Surrogate-model predictions

| Compound | Functional | Remark | Work of separation [J/m2] |
|---|---|---|---|
| Pm-3m TmAu(100) on Cmcm Ca3VN3(100) | ML-estimated r2SCAN+rVV10 | this method failed a lab check: work of separation | 1.56 |
| iron(110) [Im-3m]/ThRh3(100) [Pm-3m] stack | ML-estimated r2SCAN+rVV10 | - | 4.73 |
| Zr2Se(010) [Pnnm]/RbSmS2(0001) [R-3m] stack | ML-estimated r2SCAN+rVV10 | this method failed a lab check: work of separation | 0.3 |
| Cr3C(011) [Pnma]/HZO(001) [P21] [ferroelectric hafnia (100)] stack | ML-estimated r2SCAN+rVV10 | this method failed a lab check: work of separation | 2.76 |
| CuZn(110) coating on niobium nitride (110) | ML-estimated r2SCAN+rVV10 | this method has passed no lab check, and failed one on pairs that react | 2.7 |
| AlInN2(100) [Pmc21] [wurtzite (11-20)]/silicon disulfide (010) [Ibam] stack | ML-estimated r2SCAN+rVV10 | - | 0.53 |
| P63mc AlN(11-20) on R-3 BaSnF6(10-10) | ML-estimated r2SCAN+rVV10 | - | 1.93 |
| Li2AgSb(110) [F-43m]/zirconia(100) [Pca21] stack | ML-estimated r2SCAN+rVV10 | - | 0.9 |
| Pm-3m Pd3Sn(110) on P4/nmm SrTiN2(001) | ML-estimated r2SCAN+rVV10 | this method failed a lab check: work of separation | 1.95 |
| I4/mmm Pt2Si(101) on P63/mmc Tb(10-10) | ML-estimated r2SCAN+rVV10 | - | 3.85 |
| zirconium(0001) coating on tantalum hemicarbide (0001) | ML-estimated r2SCAN+rVV10 | this method has passed no lab check, and failed one on pairs that react | 4.59 |
| cobalt disilicide (111) [Fm-3m]/zinc sulfide (110) [F-43m] stack | ML-estimated r2SCAN+rVV10 | this method failed a lab check: work of separation | 0.82 |
| Mg(0001) on YB2(10−11) (aluminium diboride structure) | ML-estimated r2SCAN+rVV10 | this method has passed no lab check, and failed one on pairs that react | 1.64 |
| aluminum(100) [Fm-3m]/RbLuO2(0001) [R-3m] stack | ML-estimated r2SCAN+rVV10 | this method failed a lab check: work of separation | 0.41 |
| Fm-3m Rh(100) on Imma Zn2SnO4(001) [spinel (100)] | ML-estimated r2SCAN+rVV10 | this method failed a lab check: work of separation | 2.2 |
| gadolinium indate (10-10) [P63cm]/barium indate (100) [Ima2] stack | ML-estimated r2SCAN+rVV10 | - | 2.16 |
| Fm-3m Th(110) on I-42d ZnSnSb2(110) | ML-estimated r2SCAN+rVV10 | this method failed a lab check: work of separation | 2.32 |
| chromium dioxide (100) [P42/mnm]/trinickel silicide (110) [Pm-3m] stack | ML-estimated r2SCAN+rVV10 | - | 2.51 |
| niobium phosphide (001) [I41md]/lanthanum yttrium oxide (100) [Pnma] stack | ML-estimated r2SCAN+rVV10 | this method failed a lab check: work of separation | 2.44 |
| nickel(111) coating on yttrium tantalate (010) | ML-estimated r2SCAN+rVV10 | this method failed a lab check: a work of adhesion's change between two substrates | 1.04 |
| Ru7B3(11-20) [P63mc]/iridium oxide (110) [P42/mnm] stack | ML-estimated r2SCAN+rVV10 | - | 3.18 |
| IrGe(001) [Pnma]/LaZn5(10-10) [P6/mmm] stack | ML-estimated r2SCAN+rVV10 | - | 3.08 |
| Fm-3m LaSe(100) on P-62m TaN(10-10) | ML-estimated r2SCAN+rVV10 | - | 2.3 |
| Fm-3m TiN(100) on Fm-3m NdSe(100) | ML-estimated r2SCAN+rVV10 | - | 1.19 |